Values estimated by a neural network for known or invented materials.

At the ML-r²SCAN+rVV10 level, a film of ScAlN2(100) [wurtzite (11-20)] on Ge4As2Te7(0001) (remark: this method failed a lab check) shows a work of separation of 0.56 J/m².
According to ML-r²SCAN+rVV10, a film of CuAu3(110) on V3Sb(110) (remark: this method failed a lab check) has a work of separation of 4.74 J/m².
According to ML-r²SCAN+rVV10, Fd-3m ZnAl2O4(111) on Fd-3m Ge(110) (remark: this method failed a lab check) has a work of separation of 1.99 J/m².
At the ML-r²SCAN+rVV10 level, a film of TaIr3(100) on MgTe2O5(010) (remark: this method failed a lab check) shows a work of separation of 2.54 J/m².